Estimates for ideal, clean interfaces

MgO (100)/Mg<sub>2</sub>Ge (110) interface by ML-r²SCAN+rVV10 -> work of separation 0.5 J/m²